Estimated by a model fitted to DFT

ML-estimated r2SCAN+rVV10 gives P63/mmc Ta2AlC(0001) on P-3m1 TiTe2(0001) a work per unit area to separate the interface into two free surfaces of 1.91 J m-2. ML-estimated r2SCAN+rVV10 gives P63/mmc YSF(0001) on P4/mmm K2PdCl4(100) a work per unit area to separate the interface into two free surfaces of 0.63 J m-2. ML-estimated r2SCAN+rVV10 predicts that the CuAu(101)/ThO$_2$(110) (fluorite type) interface (remark: this method failed a lab check: a work of adhesion's change between two substrates) has a reversible work per unit area to separate the interface into two free surfaces of 0.98 J m-2. ML-estimated r2SCAN+rVV10 predicts that LaS(100) grown on TlInTe$_2$(110) (remark: this method failed a lab check: work of separation) has a work per unit area to separate the interface into two free surfaces of 1.23 J m-2.